(110) BaSc2Bi2O surface [P4/mmm] by ML-r²SCAN → NH3 adsorption energy using the regularized-restored SCAN (r²SCAN) functional -1.05 eV
(100) In9Sb8N surface [P1] by ML-RPBE → RPBE-calculated adsorption energy E_ads for OH 0.09 eV
(10-10) Nb3AlC2 surface [P6_3/mmc] by ML-r²SCAN → fluorine adsorption energy calculated with the r²SCAN functional -1.97 eV
(011) La3MgAl surface [Cmcm] by an ML model of the study of adsorption in HSE06 (starting from r²SCAN's structures) → energy of adsorption of CO from the Heyd–Scuseria–Ernzerhof (HSE06) functional -2.35 eV
(20-1) Se11S surface [P2] by an ML model of the study of adsorption in HSE06 (starting from r²SCAN+rVV10's structures) → energy of adsorption of CO from the Heyd–Scuseria–Ernzerhof (HSE06) functional -0.07 eV
(110) Cu2SeS surface [I-42d] by an ML model of the study of adsorption in HSE06+D4 (starting from r²SCAN+rVV10's structures) → oxygen adsorption energy E_ads at the HSE06-D4 level 1.89 eV
B4AsP3 [Amm2], (010) surface by ML-RPBE → RPBE-calculated adsorption energy E_ads for OH -0.50 eV
CsIn3O5 [Pnma], (101) surface by an ML model of the study of adsorption in HSE06+D4 (starting from r²SCAN's structures) → adsorption energy E_ads of CO calculated using HSE06 with the D4 dispersion correction -0.66 eV
(10-12) TeVAlC surface [P-3m1] by ML-r²SCAN → oxygen adsorption energy calculated with the r²SCAN functional -1.09 eV
(120) dimolybdenum phosphide surface [Pnnm] by an ML model of the study of adsorption in HSE06+D4 (starting from r²SCAN's structures) → hydrogen adsorption energy E_ads at the HSE06-D4 level -1.11 eV
(0001) Fe10Pt6Co surface [P-31m] by ML-RPBE → RPBE-calculated adsorption energy E_ads for H2O -0.22 eV
(0001) PbLa2Br2 surface [P-3m1] by ML-RPBE → Ead of N using RPBE -0.03 eV